Surrogate-model predictions

ML-predicted r2SCAN+rVV10 gives NiMnSb (110) covered by Ti (10-11) a separation work of 3.58 J/m². ML-predicted r2SCAN+rVV10 predicts that Im-3m V(110) on P-62m TaN(10-10) has a separation work of 5.22 J/m². ML-predicted r2SCAN+rVV10 predicts that a Na (110)/Ta-terminated Ta2N (0001) stack (remark: this method has passed no lab check, and failed one on pairs that react) has an ideal work of separation (W_sep) of 1.61 J/m². ML-predicted r2SCAN+rVV10 gives Y3Ge4 (001) covered by LuMg (110) a separation work of 2.24 J/m². ML-predicted r2SCAN+rVV10 gives Fm-3m Cu(110) on R-3m AgScO2(0001) (remark: this method failed a lab check: work of separation) a separation work of 2.31 J/m². ML-predicted r2SCAN+rVV10 gives Pt2Ge (10-10) covered by Pt2Ge3 (201) a separation work of 2.74 J/m². ML-predicted r2SCAN+rVV10 predicts that NdCd (100) covered by HfMo2 (110) has a separation work of 3.38 J/m². ML-predicted r2SCAN+rVV10 predicts that ZnO (0001)A covered by Y4C5 (010) (remark: this method failed a lab check: work of separation) has a separation work of 3.14 J/m². ML-predicted r2SCAN+rVV10 predicts that MgF2 (110) covered by ZrRh3 (100) (remark: this method failed a lab check: work of separation) has a separation work of 0.9 J/m². ML-predicted r2SCAN+rVV10 gives RbLaO2 (0001) covered by NiSi (011) (remark: this method failed a lab check: work of separation) a separation work of 0.48 J/m². ML-predicted r2SCAN+rVV10 predicts that Ca(001) on TaN(11−20) (ε-TaN structure) (remark: this method has passed no lab check, and failed one on pairs that react) has an ideal work of separation (W_sep) of 2.2 J/m². ML-predicted r2SCAN+rVV10 gives P63/mmc Os(10-10) on Fm-3m HgPo(100) a separation work of 2.37 J/m². ML-predicted r2SCAN+rVV10 gives a NiAl (110)/Si-terminated La2SiO5 (010) stack (remark: this method failed a lab check: a work of adhesion's change between two substrates) an ideal work of separation (W_sep) of 1.01 J/m². ML-predicted r2SCAN+rVV10 predicts that BaCO3 (101) covered by Pd3S (001) (remark: this method failed a lab check: work of separation) has a separation work of 0.58 J/m². ML-predicted r2SCAN+rVV10 gives NiSb (0001) covered by Li (110) a separation work of 2.32 J/m². ML-predicted r2SCAN+rVV10 predicts that Fm-3m Co2MnGa(100) on Pm-3m VIr3(100) has a separation work of 5.95 J/m².